non-crystalline Si₀.₅La₀.₃₇P₀.₁₃O₁.₈₈ | ML-r2SCAN+rVV10 (remark: a learned potential made the glass) | dens.: 4.06 g cm⁻³
a-Ni₀.₄₅Y₀.₂₃Ga₀.₂Co₀.₁₂ | ML-r²SCAN (remark: a learned potential made the glass) | dens.: 7.20 g cm⁻³
amorphous Ge47Zr44Al9 oxide | ML-r2SCAN+rVV10 (remark: a learned potential made the glass) | dens.: 4.68 g cm⁻³
non-crystalline Se₀.₄Ca₀.₃₁Ga₀.₂₉ | ML-r2SCAN+rVV10 (remark: a learned potential made the glass) | dens.: 4.11 g cm⁻³
non-crystalline silicon barium oxynitride (Si₀.₈₈Ba₀.₁₂O₁.₃₆₇N₀.₃₄₂) | ML-r2SCAN+rVV10 (remark: a learned potential made the glass) | dens.: 2.90 g cm⁻³
amorphous Hf50W36Ta14 oxide | ML-r2SCAN+rVV10 (remark: a learned potential made the glass) | dens.: 7.30 g cm⁻³
non-crystalline hafnium aluminum silicon oxynitride (Hf₀.₈₉Al₀.₀₇Si₀.₀₄O₀.₇₈₆N₀.₇₈₆) | ML-r2SCAN+rVV10 (remark: a learned potential made the glass) | dens.: 9.52 g cm⁻³
amorphous Cu42B38Si20 oxide | ML-r2SCAN+rVV10 (remark: a learned potential made the glass) | dens.: 3.26 g cm⁻³